Machine-learning estimates, not calculations

| Compound | Method | Remark | Work of separation [J/m²] |
|---|---|---|---|
| Cu (111) on a Ta-terminated TaB₂ (0001) substrate | ML-predicted r2SCAN+rVV10 | this method has passed no lab check, and failed one on pairs that react | 4.39 |
| cubic LaPb₃ (100) grown on anti-Ruddlesden–Popper Ca₄Bi₂O (001) | ML-predicted r2SCAN+rVV10 | this method failed a lab check: work of separation | 1.05 |
| half-Heusler ZrCoBi (100) grown on loellingite FeAs₂ (101) | ML-predicted r2SCAN+rVV10 | - | 2.83 |
| tetragonal Cr₅B₃ (101) grown on pyroxene-type BiGaO₃ (001) | ML-predicted r2SCAN+rVV10 | this method failed a lab check: work of separation | 2.45 |
| Fm-3m Cs2ZrCl6(100) on P-3m1 CaCd2P2(0001) | ML-predicted r2SCAN+rVV10 | - | 0.2 |
| tetragonal Sn (101) grown on bcc Mo (100) | ML-predicted r2SCAN+rVV10 | - | 3.92 |
| P3121 IrGe4(10-10) on Pm-3m CoAl(100) | ML-predicted r2SCAN+rVV10 | - | 4.42 |
| hexagonal BN (0001) grown on proustite Ag₃AsS₃ (112̄0) | ML-predicted r2SCAN+rVV10 | - | 0.3 |
| Fm-3m HfN(100) on P-4m2 InGaSb2(100) [zincblende (110)] | ML-predicted r2SCAN+rVV10 | this method failed a lab check: work of separation | 1.19 |
| tetragonal Ni₂B (110) grown on tetragonal TiSb₂ (112) | ML-predicted r2SCAN+rVV10 | - | 3.07 |
| rock-salt ThP (100) grown on tetragonal Ba₄Sb₂O (001) | ML-predicted r2SCAN+rVV10 | this method failed a lab check: work of separation | 0.6 |
| D03 Fe₃Si (111) grown on cubic Ir (111) | ML-predicted r2SCAN+rVV10 | - | 4.83 |
| orthorhombic BaPbO₃ (100) grown on orthorhombic LaYO₃ (001) | ML-predicted r2SCAN+rVV10 | - | 2.59 |
| trigonal IrGe₄ (0001) grown on 1T'-MoTe₂ (001) | ML-predicted r2SCAN+rVV10 | - | 0.79 |
| Pnma Cr3C2(100) on P-4m2 AlInP2(001) [zincblende (100)] | ML-predicted r2SCAN+rVV10 | this method failed a lab check: work of separation | 2.77 |
| hexagonal Tc (0001) grown on rhombohedral GaF₃ (011̄2) | ML-predicted r2SCAN+rVV10 | this method failed a lab check: work of separation | 0.79 |
| hexagonal Ta₅N₆ (0001) grown on tetragonal Hf₂Ge (112) | ML-predicted r2SCAN+rVV10 | - | 3.76 |
| Pm-3m Cu3Au(111) on C2/m ZnV2O6(001) | ML-predicted r2SCAN+rVV10 | this method failed a lab check: work of separation | 0.9 |
| cubic NiAl (111) grown on tetragonal WSi₂ (110) | ML-predicted r2SCAN+rVV10 | - | 4.1 |
| CsCl-type NdZn (111) grown on tetragonal Y₂BiO₂ (101) | ML-predicted r2SCAN+rVV10 | - | 1.66 |
| hexagonal LiO (112̄0) grown on orthorhombic YAlO₃ (100) | ML-predicted r2SCAN+rVV10 | - | 1.9 |
| Fm-3m NaBr(110) on C2/m Ga4GeO8(001) | ML-predicted r2SCAN+rVV10 | - | 0.35 |
| pyrite-type RuSe₂ (100) grown on PbFCl-type BaHCl (101) | ML-predicted r2SCAN+rVV10 | - | 1.04 |
| C2/c Ta6S(10-1) on Pm-3m HoHg(110) | ML-predicted r2SCAN+rVV10 | - | 2.71 |
| bcc Nb (110) grown on hexagonal Zr (0001) | ML-predicted r2SCAN+rVV10 | - | 4.01 |
| P63/mmc CuS(0001) on R-3c Ga2O3(0001) | ML-predicted r2SCAN+rVV10 | this method failed a lab check: work of separation | 0.98 |
| fcc Pb (110) grown on tetragonal Ni₂B (110) | ML-predicted r2SCAN+rVV10 | - | 2.92 |
| rhombohedral LiPb (011̄2) grown on trigonal SiO₂ (011̄1) | ML-predicted r2SCAN+rVV10 | this method failed a lab check: work of separation | 1.49 |
| orthorhombic Ca₃SiO (100) grown on cubic Cu₃TaS₄ (110) | ML-predicted r2SCAN+rVV10 | - | 1.48 |
| hexagonal WSe₂ (0001) grown on tetragonal AlInP₂ (112) [zincblende (110)] | ML-predicted r2SCAN+rVV10 | - | 0.27 |
| delafossite PtCoO₂ (0001) grown on TiO₂ (100) [P4₂/mnm] | ML-predicted r2SCAN+rVV10 | this method failed a lab check: work of separation | 2.12 |
| orthorhombic PdSi (011) grown on oP₁₀-CrB₄ (100) | ML-predicted r2SCAN+rVV10 | - | 3.91 |